Surrogate-model predictions for known or invented materials.

When the GaP(100)/ZrB12 interface is calculated with ML-r2SCAN with HSE06 band edges (remark: this method failed a lab check), the n-type Schottky barrier height is 0.92 eV.
We ran ML-r2SCAN with HSE06 band edges on the AlN(0001)/IrSn2 interface (remark: this method failed a lab check) and found that its n-type Schottky barrier height is 2.57 eV.
We ran ML-r2SCAN with HSE06 band edges on the Ga2AsSb(110)/CoSn2 interface (remark: this method failed a lab check) and found that its n-type Schottky barrier height is 0.20 eV.
When Pt7Cu on Si(111) is calculated with ML-r2SCAN with HSE06 band edges (remark: this method failed a lab check), the n-type Schottky barrier height is 0.66 eV.
We ran ML-r2SCAN with HSE06 band edges on the Ga2AsSb(110)/ZrPt3 interface (remark: this method failed a lab check) and found that its n-type Schottky barrier height is 0.13 eV.
We ran ML-r2SCAN with HSE06 band edges on the InGaP2(001)/V3Pt interface (remark: this method failed a lab check) and found that its n-type Schottky barrier height is 0.83 eV.
When the AlN(000-1)/Ni2P interface is calculated with ML-r2SCAN with HSE06 band edges (remark: this method failed a lab check), the n-type Schottky barrier height is 2.43 eV.
We ran ML-r2SCAN with HSE06 band edges on the ZnO(10-10)/Cu2As interface (remark: this method failed a lab check) and found that its n-type Schottky barrier height is 0.17 eV.
We ran ML-r2SCAN with HSE06 band edges on ScIr2 on SiGe(001) (remark: this method failed a lab check) and found that its n-type Schottky barrier height is 0.56 eV.
We ran ML-r2SCAN with HSE06 band edges on TiNi2Ga on c-BN(001) (remark: this method failed a lab check) and found that its n-type Schottky barrier height is 3.08 eV.
We ran ML-r2SCAN with HSE06 band edges on the 3C-SiC(100)/NiGe interface (remark: this method failed a lab check) and found that its n-type Schottky barrier height is 0.64 eV.
We ran ML-r2SCAN with HSE06 band edges on RhSn on Ge(111) (remark: this method failed a lab check) and found that its n-type Schottky barrier height is 0.66 eV.